Estimates from a network trained on simulations for known or invented materials (not simulated directly):

ML-HSE06 run on V2TiP18O36 in No. 138 finished: estimated bandgap = 2.23 eV
ML-HSE06 run on ZnRbBr3 in No. 36 finished: estimated bandgap = 4.77 eV
ML-HSE06 run on Ni12H24Cl4CuN6O8S2 in No. 2 finished: estimated bandgap = 3.01 eV
ML-HSE06 run on CeBaS3 in No. 62 finished: estimated bandgap = 2.04 eV
ML-HSE06 run on Re2Mo10ThRbSe6Te10 in No. 2 finished: estimated bandgap = 1.08 eV
ML-HSE06 run on Hf4Zn4Cd2Ba7O21 in No. 12 finished: estimated bandgap = 4.34 eV
ML-HSE06 run on InCaO2Cl in No. 12 finished: estimated bandgap = 4.28 eV
ML-HSE06 run on Pt4Ca3Br7F16 in No. 3 finished: estimated bandgap = 0.26 eV
ML-HSE06 run on C4H9NSc4S in No. 7 finished: estimated bandgap = 3.04 eV
ML-HSE06 run on CuHo2ErO6 in No. 12 (remark: 4f levels left out) finished: estimated bandgap = 2.25 eV
ML-HSE06 run on Ru3CaMg4O12 in No. 229 finished: estimated bandgap = 0.48 eV
ML-HSE06 run on CaZr2Zn4SiPt4 in No. 47 finished: estimated bandgap = 0.00 eV
ML-DD-r2SCANH run on Mg3BaO4 in No. 38 finished: estimated bandgap = 5.73 eV
ML-HSE06 run on InAsO4·H2O in No. 15 finished: estimated bandgap = 4.62 eV
ML-HSE06 run on SrAg2MgF6 in P21/c finished: estimated bandgap = 4.16 eV
ML-HSE06 run on CeSrP2 in No. 166 finished: estimated bandgap = 1.31 eV